ML-r²SCAN predicts that the 4H-SiC(0001̄)–TaNi₂Ga interface has an interface energy of 1.68 J/m².
ML-r²SCAN predicts that the GaAs(110)–NbRh₃ interface has an interface energy of 0.66 J/m².
ML-r²SCAN predicts that the AlN(0001̄)–CaMg₂ interface has an interface energy of 1.39 J/m².
ML-r²SCAN gives the F-terminated diamond(100)–Ti₂Ga interface an interface energy of -2.01 J/m².
ML-r²SCAN predicts that the AlGaN₂(0001)–Mo₂C interface has an interface energy of 1.12 J/m².
ML-r²SCAN gives the Ga₂AsP(001)–Rh₂Sn interface an interface energy of 0.54 J/m².
ML-r²SCAN predicts that the InGaP₂(110)–LaIr₅ interface has an interface energy of -0.83 J/m².
ML-r²SCAN gives the SiGe(110)–YTe interface an interface energy of 0.35 J/m².
ML-r²SCAN gives the Ga₂AsSb(001)–Hf interface an interface energy of -0.60 J/m².
ML-r²SCAN predicts that PtBi2 on GaAs(110) has an interface energy of 0.80 J/m².
ML-r²SCAN predicts that the ZnO(0001)–VN interface has an interface energy of -0.84 J/m².
ML-r²SCAN predicts that the CdTe(001)–Zr₅Si₃ interface has an interface energy of 0.26 J/m².
ML-r²SCAN gives the AlN(0001̄)–Pt₃Si interface an interface energy of 1.37 J/m².
ML-r²SCAN gives the 3C-SiC(100)–NbIr interface an interface energy of 1.65 J/m².
ML-r²SCAN gives the Ge(100)–LaIr₅ interface an interface energy of -0.75 J/m².
ML-r²SCAN predicts that the Si(111)–ErBi interface, with Ir segregation has an interface energy of 0.10 J/m².